# Learned estimates of DFT results for materials that may not exist

Formula  Symmetry  Case  Theory  Remark  Result
glassy GeSeS (atomic ratio Ge:Se:S = 17:53:30)  -  -  ML-DFT-r2SCAN  a learned potential made the glass  static dielectric constant ε_0 6.6
monolayer PtSe2 on TaSe2  -  -  ML-r2SCAN+rVV10 with HSE06 band edges  this method failed a lab check  electron barrier height 1.3 eV
K₂ZrGeO₅  #129  (110)-oriented surface, from the bulk band edges  ML-DFT-HSE06  -  ionization potential 6.1 eV
KNbO3/AgNbO3 on AgTaO3(001)  -  -  an ML model of a dielectric-dependent hybrid + SOC  this method failed a lab check  VBO (first layer relative to the second layer) -0.8 eV
orthorhombic Hf₃AlN(021)/rhombohedral RbLaSe₂(101̄1)  -  -  ML-r2SCAN+rVV10 with HSE06 band edges  this method failed a lab check  electron barrier height 0.4 eV
In2GeO  R-3m  (10-11) surface  ML-r2SCAN+rVV10  -  work function 4.5 eV
GdAg₆O₈Cl  #225  -  ML-DFT-r2SCAN  -  estimated electronic band gap 0.0 eV
Cu₈GaMo₂  #12  (311̄)-oriented surface  ML-DFT-r2SCAN  -  γ_surf 1.8 J m-2
Sr₂ScO₃F  #129  -  ML-r2SCAN+rVV10  -  compression modulus 108 GPa
Ag(111) on LiTaO3(10−10) (lithium niobate structure)  -  -  ML-r2SCAN+rVV10 with HSE06 band edges  -  electron barrier height 1.5 eV
β-Al₁.₂₅In₀.₂₅Ga₀.₅O₃/β-(AlₓGa₁₋ₓ)₂O₃ (x = 0.75), (2̄01) orientation, at the in-plane lattice constant of β-Al₁.₂₅In₀.₂₅Ga₀.₅O₃  -  -  an ML model of a dielectric-dependent hybrid + SOC  this method failed a lab check  CBO (second layer relative to the first layer) 0.5 eV
two-layer In₃S₄  -  -  ML-r2SCAN+rVV10  this method failed a lab check  reversible work of separation per unit interface area 0.34 J m-2
Li₂SnO₃  #36  -  ML-DFT-HSE06  -  electronic part of the relative permittivity (ε_el) 3.1
Sc₂AsS  #194  As_Sc–Sc_As double antisite, charge: 0  ML-DFT-r2SCAN  -  close anti-site pair energy 7.7 eV
amorphous Zn32Ga31In19Ge18 oxide  -  -  ML-r2SCAN+rVV10  a learned potential made the glass  Young's modulus of elasticity 95 GPa
K2Cu2(SeO3)3  C2/m  -  ML-r2SCAN+U  -  m_e* 10 m_e
glassy NbAlOH (atomic ratio Nb:Al:O:H = 20:14:7:59, mass density 2.362 g cm⁻³)  -  -  ML-r2SCAN+rVV10  a learned potential made the glass  Young's modulus of elasticity 163 GPa
La₁₀Mg₄Sn₅O₃₀  #82  (211)-oriented surface  ML-DFT-r2SCAN  -  γ_surf 1.2 J m-2
Ra₃Ga₃NbSi₂O₁₄  #150  (101̄1)-oriented surface  ML-DFT-r2SCAN  -  γ_surf 1.0 J m-2
Na3SmMgSnTe6  I-4  (211) surface  ML-r2SCAN+rVV10  -  γ_surf 0.4 J m-2
interface between amorphous SiₓHf₁₋ₓO₂ (x = 0.9) and 1L-MoS₂  -  -  ML-r2SCAN with hybrid band edges  a learned potential made the glass; this method failed a lab check  electron barrier height 3.1 eV
K₁₀Na₃AsC₁₂N₁₄  #2  -  ML-DFT-r2SCAN  -  static dielectric constant κ 6.3
ScSe₃  #11  -  ML-DFT-HSE06  -  estimated electronic band gap 0.1 eV
orthorhombic Mo₂C(101)/tetragonal ZrO₂(101)  -  -  ML-r2SCAN+rVV10  this method failed a lab check  work of separation (WoS) 2.0 J m-2